Surrogate-model predictions

According to ML-predicted HSE06, Zr on Ga's site next to Zr on Ga's site in β-Ga2O3 has a complex binding energy with E_F at mid-gap of -0.31 eV.
According to ML-HSE06, a K_Hf substitution paired with a Zr_Hf substitution in monoclinic HfO2 has a binding energy, neutral complex from neutral partners of 0.02 eV.
At the ML-estimated HSE06 level, a single In interstitial paired with C substituting for O at nearest-neighbour distance in bixbyite In2O3 shows an energy gain upon C_O(+2) + In_i(+3) → C_O–In_i(+5) of -1.22 eV.
According to ML-predicted HSE06, substitutional Cl on the As sublattice next to a missing B atom in cubic BAs (F-43m) has a binding energy of the complex formed via Cl_As(+1) + v_B(0) → Cl_As–v_B(+1) of 2.63 eV.
At the ML-predicted HSE06 level, Hf on the Mo site next to Li substituting for Mo in molybdenite (MoS2) (P63/mmc) shows a binding energy (positive if they attract) (between neutral defects) of 0.91 eV.
At the surrogate HSE06 level, one Bi atom in place of a host Ge atom adjacent to an interstitial O atom in diamond-cubic Ge shows a binding energy of the neutral pair of 0.01 eV.
According to ML-estimated HSE06, substitutional nitrogen on the oxygen sublattice paired with interstitial potassium in rutile TiO2 has a binding energy (positive if they attract) (N_O(-1) + K_i(+1) → N_O–K_i(0)) of 0.06 eV.
According to estimated HSE06, the 1NN complex of the N_i defect with Mo at a site normally held by In in zinc-blende InP has a reaction energy gain for Mo_In(+1) + N_i(-1) → Mo_In–N_i(0) of 1.15 eV.
At the ML-HSE06 level, a complex of Sb at a Si site and a Li_i interstitial in Si-I shows a binding energy (positive if they attract) (Fermi level at mid-gap) of -0.4 eV.
According to estimated HSE06, a complex of a Si atom occupying a Ca site and Sr in place of one Ca atom in CaF2 (Fm-3m) has a fixed-charge binding energy (q = +2) of 0.37 eV.
According to ML-estimated HSE06, the P_Sn-Sc_Sn complex in litharge-type SnO has a fixed-charge binding energy for P_Sn(+1) + Sc_Sn(-1) → P_Sn–Sc_Sn(0) of 0.47 eV.
According to ML-estimated HSE06, the Sn_Si-V_N pair in β-Si3N4 has a binding energy (positive if they attract) (Sn_Si(-2) + v_N(-1) → Sn_Si–v_N(-3)) of 1.64 eV.